# Machine-learning estimates for known or invented materials

We ran ML-r2SCAN+U+rVV10, with HSE06's ε∞ on BiFeO3 (R3c) and found that its static permittivity is 41.2.
We ran ML-r2SCAN with HSE06 band edges on vanadium on the Ga site in triclinic VGaO4 (P-1, No. 2) (remark: further charges may be stable) and found that its transition level above valence band (+1/0) is 2.64 eV.
We ran ML-HSE06 hybrid DFT on Ba3Ni4Sb4 (Immm) and found that its estimated band gap is 0.00 eV.
When amorphous 59TiO2-26ZrO2-15PbO (mol%) is calculated with ML-r2SCAN meta-GGA (remark: a learned potential made the glass), the static dielectric constant is 27.9.